Calculated results with some random noise added

{"formula": "m-HfO2", "case": "nearest-neighbour pair of a vacancy on the Hf sublattice and Sn on the Hf sublattice", "xc": "approximate HSE06", "remark": "the host may rearrange around Sn_Hf–v_Hf(-1); the host may rearrange around Sn_Hf–v_Hf(-2); Sn_Hf–v_Hf can rearrange into a lower defect", "transition level for -1/-2 relative to the VBM [eV]": 1.86}